Predictions of a model fitted to DFT for materials that may not exist:

- Sn(100)/B-terminated ScB2(11−21) (aluminium diboride structure) stack: ML-r2SCAN+rVV10 (remark: this method failed a lab check) work of separation W_sep 1.90 J m-2
- Rh(001)/Ti-terminated Ti3AlC2(0001) (312 MAX structure) stack: ML-r2SCAN+rVV10 (remark: this method failed a lab check) work of separation W_sep 6.26 J m-2
- Ir(111)/MoN-terminated MoN(11−20) (δ-MoN structure) stack: ML-r2SCAN+rVV10 (remark: this method failed a lab check) work of separation W_sep 4.17 J m-2
- Hf(0001)/Sr-terminated SrZrO3(101) (orthorhombic perovskite structure) stack: ML-r2SCAN+rVV10 (remark: this method failed a lab check) work of separation W_sep 1.51 J m-2
- Nb(110) on Sc2O3(110) (bixbyite structure): ML-r2SCAN+rVV10 (remark: this method failed a lab check) work of separation W_sep 1.69 J m-2
- Sc(0001) on BaF2(110) (fluorite structure): ML-r2SCAN+rVV10 (remark: this method failed a lab check) work of separation W_sep 0.82 J m-2
- Ir(001)/TaSi2(0001) (C40 structure) stack: ML-r2SCAN+rVV10 (remark: this method failed a lab check) work of separation W_sep 5.93 J m-2
- Rh(111) on HfN(110) (rock salt structure): ML-r2SCAN+rVV10 (remark: this method failed a lab check) work of separation W_sep 4.51 J m-2